ML-r²SCAN predicts that As6P4O25 [P4/mmm, no. 123] has an E_b (electron polaron) of 165 meV.
ML-r²SCAN predicts that ordered SrZr0.2Ti0.8O3 [Cmm2, no. 35] has an E_b (electron polaron) of 194 meV.
ML-r²SCAN predicts that LiBaLaWO6 [R3, no. 146] has an E_b (electron polaron) of 303 meV.
ML-r²SCAN predicts that Ca3BN3 [P4/mmm, no. 123] has an E_b (electron polaron) of 81 meV.
ML-r²SCAN predicts that CsGaTiO4 [Cm, no. 8] has an E_b (electron polaron) of 330 meV.
ML-r²SCAN gives PbSr2Hf2O7 [I4/mmm, no. 139] an E_b (electron polaron) of 162 meV.
ML-r²SCAN+rVV10 and r²SCAN gives PtGe3S8 [R-3m, no. 166] an E_b (electron polaron) of 22 meV.
ML-r²SCAN gives C16H19BrN2O2 [I-4, no. 82] an E_b (electron polaron) of 153 meV.